Machine-learning estimates (not calculations)

Ag2CdSe4Sn (space group Pmn21, #31), point defect V_Cd, growth conditions giving the lowest defect formation energy by ML-r²SCAN with HSE06 band edges (remark: further charges may be stable) -> ΔH_f (E_F = E_VBM + E_g/2) 1.26 eV
BiTaO4 (space group Pnna), Fe on O's site, in the growth that favours it most by ML-r²SCAN with HSE06 band edges (remark: further charges may be stable) -> ΔH_f (E_F = E_VBM + E_g/2) 1.70 eV
O2Po (space group Fm-3m, #225), point defect Zn_O, growth conditions giving the lowest defect formation energy by ML-r²SCAN with HSE06 band edges (remark: further charges may be stable) -> ΔH_f (E_F = E_VBM + E_g/2) 2.03 eV
Cr2MoSi6 (space group C222, #21), point defect V_Si, growth conditions giving the lowest defect formation energy by ML-r²SCAN with HSE06 band edges (remark: further charges may be stable) -> ΔH_f (E_F = E_VBM + E_g/2) 0.73 eV
BaH3N3NaO6P3 (space group C2/m, #12), point defect La_H, growth conditions giving the lowest defect formation energy by ML-r²SCAN with HSE06 band edges (remark: further charges may be stable) -> ΔH_f (E_F = E_VBM + E_g/2) 3.83 eV
Ga2O8Si2Sr (space group C2/c, #15), point defect Al_Si, growth conditions giving the lowest defect formation energy by ML-r²SCAN with HSE06 band edges (remark: further charges may be stable) -> ΔH_f (E_F = E_VBM + E_g/2) 1.07 eV
BeHg4Se5 (space group I-4, #82), point defect H_i by an ML model of the study of a defect (r²SCAN+rVV10, against HSE06's band edges) (remark: further charges may be stable) -> E_form (mid-gap Fermi level, growth conditions favoring the defect) 0.88 eV
S2Zr (space group R-3m, #166), point defect F_S, growth conditions giving the lowest defect formation energy by ML-r²SCAN+rVV10 with HSE06 band edges (remark: further charges may be stable) -> ΔH_f (E_F = E_VBM + E_g/2) 0.19 eV
MgZnO2 (space group R-3m), Pt on Mg's site, in the growth that favours it most by ML-r²SCAN with HSE06 band edges (remark: further charges may be stable) -> ΔH_f (E_F = E_VBM + E_g/2) 1.27 eV
CaGeMg (space group Pnma, #62), point defect Al_Ge, growth conditions giving the lowest defect formation energy by ML-r²SCAN with HSE06 band edges (remark: further charges may be stable) -> ΔH_f (E_F = E_VBM + E_g/2) 0.44 eV
AlP (space group F-43m, #216), substitutional vanadium impurity at the Al site by an ML model of the study of a defect (r²SCAN, against HSE06's band edges) (remark: further charges may be stable) -> E_form (mid-gap Fermi level, growth conditions favoring the defect) 1.57 eV
Bi2Tc2O7 (space group P21/m), interstitial Tc, in the growth that favours it most by ML-r²SCAN with HSE06 band edges (remark: further charges may be stable) -> ΔH_f (E_F = E_VBM + E_g/2) 3.54 eV